compound; space group; theory; remark; band gap Eg including spin-orbit coupling (r2SCAN) [eV]
ScBiGa2O6; P-3m1; ML-r²SCAN+SOC; -; 2.41
K10ErBiO12; R-3m; ML-r²SCAN+SOC; 4f levels left out; 1.31
KHSe2O7; P21/c; ML-r²SCAN+SOC; -; 3.98
LiZnAsO4; I-4; ML-r²SCAN+SOC; -; 3.97
BiYO3; C2/c; ML-r²SCAN+SOC; -; 3.32
YN2F5; Immm; ML-r²SCAN+SOC; -; 4.06
Ta2AgHCl12; P21/m; ML-r²SCAN+SOC; -; 2.20
CsNa4KSb2; P-6m2; ML-r²SCAN+SOC; -; 0.64
C6H12Cl2MgSe2; P21/c; ML-r²SCAN+SOC; -; 4.55
Nb3SbAs3N3O24; P64; ML-r²SCAN+SOC; -; 3.22
lithium bifluoride; R-3m; ML-r²SCAN+SOC; -; 8.42
MgMo3Se4; P-3; ML-r²SCAN+SOC; -; 0.74
Ca2Mg2GeSi; P4mm; ML-r²SCAN+SOC; -; 0.26
KTlBa5Nb8O26; Cm; ML-r²SCAN+SOC; -; 2.03
Sr3PbSe4; Pmmm; ML-r²SCAN+SOC; -; 1.77
C8H6IPO; P21/c; ML-r²SCAN+SOC; -; 3.12
Cd2(CN2)Cl2; C2/m; ML-r²SCAN+SOC; -; 3.11
Zr6Ti2Bi8Te7S21; Pnnn; ML-r²SCAN+SOC; -; 0.29
Ca3Ir(CN)3; P63/m; ML-r²SCAN+SOC; -; 0.95
C16H26O2P2; P21; ML-r²SCAN+SOC; -; 4.45
Sr2ScAlSe5; Cmc21; ML-r²SCAN+SOC; -; 1.89
AgC2N3; Pnma; ML-r²SCAN+SOC; -; 3.84
C15Li16ClNO2P; P-1; ML-r²SCAN+SOC; -; 0.79
PrMoO4Cl; P21/c; ML-r²SCAN+SOC; 4f levels left out; 3.27